Machine-learning estimates for possibly hypothetical materials.

PdSn4 in I4_1/acd, no. 142 | ML-r2SCAN | cohesive energy with SOC 3.37 eV atom⁻¹
AlAu5P in P4/mmm | ML-r2SCAN | cohesive energy with SOC 3.62 eV atom⁻¹
Ca2EuSbAs in P4/mmm, no. 123 | ML-r2SCAN | cohesive energy with SOC 3.61 eV atom⁻¹
Au5Pt2Ga2 in C2/m, no. 12 | ML-r2SCAN | cohesive energy with SOC 3.92 eV atom⁻¹